compound  functional  remark  effective work function of the metal on the dielectric [eV]
SiCo/hafnium oxide stack  ML-r2SCAN  a learned potential made the glass; this method failed a lab check  4.04
Be₃Ti/silica stack  ML-r2SCAN  a learned potential made the glass; this method failed a lab check  3.85